Surrogate-model predictions for real and hypothetical materials (not calculations)

When the Al_{Se} defect in SrCuScSe2S (Cmcm) is calculated with ML-HSE (remark: further charges may be stable), the (+/0) donor level above the valence band is 0.98 eV.
We ran ML-HSE on the N_{Se} defect in HgRh2Se4 (Fd-3m) (remark: further charges may be stable) and found that its (+/0) donor level above the valence band is 0.32 eV.
We ran ML-r2SCAN+rVV10 with HSE06 band edges on the Al_{i} defect in GaAlSb2 (I-42d) (remark: further charges may be stable) and found that its (+/0) donor level above the valence band is 1.41 eV.
When the Eu_{Ca} defect in Ca2Sr2GeSi (P4mm) is calculated with ML-r2SCAN with HSE06 band edges (remark: further charges may be stable), the (+/0) donor level above the valence band is 0.25 eV.
When the Co_{Ag} defect in Ag2O3 (Fdd2) is calculated with ML-HSE (remark: further charges may be stable), the (+/0) donor level above the valence band is 0.56 eV.
We ran ML-HSE on the V_{O} defect in CaPtSn2O6 (Cmmm) (remark: further charges may be stable) and found that its (+/0) donor level above the valence band is 0.54 eV.
When F on S's site in Hg3CdS4 (I-42m) is calculated with ML-r2SCAN+rVV10 with HSE06 band edges (remark: further charges may be stable), the (+/0) donor level above the valence band is 0.81 eV.
When the H_{i} defect in CuIn2PS2 (I-4m2) is calculated with ML-r2SCAN with HSE06 band edges (remark: further charges may be stable), the (+/0) donor level above the valence band is 0.95 eV.
We ran ML-r2SCAN with HSE06 band edges on Pb vacancy in ZnPb2O5 (Cmcm) (remark: further charges may be stable) and found that its (+/0) donor level above the valence band is 0.93 eV.
We ran ML-r2SCAN with HSE06 band edges on the V_{N} defect in Sr2TaN3 (Pnnm) (remark: further charges may be stable) and found that its (+/0) donor level above the valence band is 2.56 eV.
We ran ML-HSE on the F_{Se} defect in Li8N2Se (I41md) (remark: further charges may be stable) and found that its (+/0) donor level above the valence band is 1.76 eV.
When the H_{i} defect in SiO2 (C2/c) is calculated with ML-r2SCAN with HSE06 band edges (remark: further charges may be stable), the (+/0) donor level above the valence band is 4.88 eV.
When vanadium at the Be position in BaBe2Si2O7 (Pmn21) is calculated with ML-r2SCAN with HSE06 band edges (remark: further charges may be stable), the (+/0) donor level above the valence band is 4.40 eV.
We ran ML-HSE on the Sr_{i} defect in Sr2MgTeO6 (R-3m) (remark: further charges may be stable) and found that its (+/0) donor level above the valence band is 4.14 eV.
When the Cl_{O} defect in C13H19NO5 (P21) is calculated with ML-HSE (remark: further charges may be stable), the (+/0) donor level above the valence band is 2.58 eV.
When the N_{Te} defect in YAgTe2 (P-421m) is calculated with ML-HSE (remark: further charges may be stable), the (+/0) donor level above the valence band is 0.01 eV.